Surrogate-model predictions

surrogate HSE06 hybrid DFT predicts that a boron dopant on a zinc site neighboring a nitrogen dopant on an oxygen site in wurtzite zinc(II) oxide (P6$_{3}$mc) has a binding energy (positive if they attract) (Fermi level at the valence band's top) of 0.2 eV.

ML-HSE06 hybrid DFT gives the (In_Be–Mo_Be) defect complex in wurtzite BeO a binding energy (positive if they attract) (In_Be(0) + Mo_Be(0) → In_Be–Mo_Be(0)) of 1.33 eV.